# Predictions of a model fitted to DFT for possibly hypothetical materials (not first-principles results)

[ML-r2SCAN+rVV10] BaCuCrTe3 (#11), (2 0 1) facet: valence band maximum below the vacuum level = 4.20 eV
[ML-r2SCAN+rVV10] Nb-Ba-Si-Zr-O glass (cation ratio Nb:Ba:Si:Zr = 62:19:10:9) (remark: a learned potential made the glass): mass density ρm = 4.55 g/cm3
[ML-DFT-r2SCAN] Cd2Os(CN)6 (P-31m): high-frequency relative permittivity = 3.79
[ML-DFT-r2SCAN] film of Ni3Sn4 on InAlAs2 (001): specific interfacial energy = 0.87 J/m²
[ML-r2SCAN with hybrid band edges] a-Nb0.8Ge0.2O2.4/4H-SiC (remark: a learned potential made the glass; this method failed a lab check): ΔEc (insulator relative to the semiconductor) = 0.01 eV
[ML-r2SCAN, from the Fermi surface] KLaFe2Co2Ru2 (#21): directionally averaged Drude plasma energy = 2.65 eV
[ML-DFT-r2SCAN] Pt8Zn2Ge (#12): plasma frequency = 3.56 eV
[ML-r2SCAN+rVV10 with HSE06 band edges] scandium trialuminide (111) bonded to orthorhombic perovskite-structured lanthanum gallate (100): n-SBH = 1.50 eV